Surrogate-model predictions

| Compound | Space group | System | Functional | Remark | Result |
|---|---|---|---|---|---|
| β-Si3N4 | - | complex of an aluminum atom occupying a silicon site and lithium in place of one silicon atom | ML-predicted HSE06 | shallow levels aren't counted | energy of the 0/-1 transition above the valence band top 0.94 eV |
| α-Al2O3 | - | Sc substituting for Al paired with a N interstitial | ML-estimated HSE06 | shallow levels aren't counted | +2/+1 charge-state transition energy above the VBM 1.43 eV |
| cuprite Cu₂O | - | pair made of nitrogen in an interstitial position and vanadium in an interstitial position | surrogate HSE06 | shallow levels aren't counted | (0/+) thermodynamic transition level above the valence band edge 1.36 eV |
| alpha-quartz SiO2 | P3221 | Zn in place of one Si atom next to a F interstitial | estimated HSE06 | shallow levels aren't counted | transition level above valence band (-2/-3) 4.24 eV |
| m-ZrO2 | - | N on O's site next to interstitial C | ML-estimated HSE06 | shallow levels aren't counted | transition level for +7/+3 relative to the VBM 0.76 eV |
| crystalline InGaZnO4, with Ga and Zn ordered in rows | - | Y substituting for In beside Ta on the Zn site | ML-HSE06 | shallow levels aren't counted | transition level above valence band (+3/+2) 2.39 eV |
| bixbyite Sc2O3 | - | 1NN complex of N at a site normally held by O with Cu at a site normally held by Sc | surrogate HSE06 | shallow levels aren't counted | ε(-1/-2) − E_V 3.01 eV |
| cubic diamond (C) | - | Cr atom at an interstitial site beside a V_C vacancy | ML-HSE06 | shallow levels aren't counted | location of ε(0/-1) above the valence band edge 3.36 eV |